crystal  space group  functional  remark  result
Nd₂GeNbO₈  C2  ML-r2SCAN  4f levels left out  gap slope with pressure 1 meV/GPa
amorphous Al82Fe12Si6 oxynitride with 33% N  -  ML-r2SCAN+rVV10  a learned potential made the glass  mean coordination of the cations 4.36